Machine-learning estimates, not calculations

{"formula": "Mg (0001) on top of Ta-terminated tungsten carbide-structured TaN (0001)", "xc": "ML-r²SCAN+rVV10", "remark": "this method has passed no lab check, and failed one on pairs that react", "work of separation [J/m²]": 2.9}
{"formula": "Sr2Nb5O9 (001)/SrS2 (112) junction", "xc": "ML-r²SCAN+rVV10", "remark": "this method failed a lab check: work of separation", "work of separation [J/m²]": 1.1}
{"formula": "Pm-3m CoGa(110) on Immm RbO(011)", "xc": "ML-r²SCAN+rVV10", "remark": "this method failed a lab check: work of separation", "work of separation [J/m²]": 0.5}
{"formula": "TiS2 (0001)/TiO2 (110) (P4_2/mnm) junction", "xc": "ML-r²SCAN+rVV10", "work of separation [J/m²]": 0.3}
{"formula": "P63/mmc Ru(0001) on Pbcm PbO(100)", "xc": "ML-r²SCAN+rVV10", "remark": "this method failed a lab check: work of separation", "work of separation [J/m²]": 1.3}
{"formula": "LiPd (10-10)/YPt3 (110) junction", "xc": "ML-r²SCAN+rVV10", "work of separation [J/m²]": 3.7}
{"formula": "Pna21 MgSiN2(010) on P-4m2 AlInP2(100) [zincblende (110)]", "xc": "ML-r²SCAN+rVV10", "work of separation [J/m²]": 1.1}
{"formula": "I4/mmm MoSi2(101) on F-43m BeSe(110)", "xc": "ML-r²SCAN+rVV10", "remark": "this method failed a lab check: work of separation", "work of separation [J/m²]": 0.8}